Machine-learning estimates for real and hypothetical materials:

NaHo3In3BiO14 (P21/c) by ML-r2SCAN => effective mass of a hole (m*h) 4.4 m_e
Sc2Te3 (P-1) by ML-r2SCAN => effective mass of a hole (m*h) 0.304 m_e
Cs2HgGeI6 (Cmme) by ML-r²SCAN+rVV10 => effective mass of a hole (m*h) 0.46 m_e
Ba6SbP2I3 (R-3m) by ML-r²SCAN+rVV10 => effective mass of a hole (m*h) 2.94 m_e
Sc17GaIr6O36 (P1) by ML-r2SCAN => effective mass of a hole (m*h) 7.5 m_e
YTmTa2O8 (Pbcm) by ML-r²SCAN+rVV10, averaged at 300 K => average hole effective mass 2.57 m_e
Si15H10I2F2 (P-1) by ML-r²SCAN+rVV10 => effective mass of a hole (m*h) 1.42 m_e
Sr2SnO2Se2 (C2/m) by ML-r2SCAN => effective mass of a hole (m*h) 0.93 m_e
ordered Cs1.5K1.5MoPO3 (Cc) by ML-r2SCAN => effective mass of a hole (m*h) 10.8 m_e
AcNpO4(OH)2 (C2/c) by ML-r2SCAN => effective mass of a hole (m*h) 4.6 m_e
AgNaHgSiSe4 (I-4) by ML-HSE06 with spin-orbit coupling where it matters, averaged at 300 K, over all directions => direction-averaged hole mass from HSE06 0.98 m_e
Mg3AlAgSeS4 (Cmmm) by ML-r²SCAN+rVV10 => effective mass of a hole (m*h) 0.90 m_e
N32H34 (P-1) by ML-r²SCAN+rVV10 => effective mass of a hole (m*h) 13.6 m_e
K2LaAgCl6 (P2_1/c) by ML-r²SCAN+rVV10 => effective mass of a hole (m*h) 3.4 m_e
Ag2HgSiSe4 (Pmn2_1) by ML-HSE06 with spin–orbit coupling => effective mass of a hole (m*h) 0.80 m_e
(ClF2)(AsF6) (C2/c) by ML-r²SCAN+rVV10 => effective mass of a hole (m*h) 27.1 m_e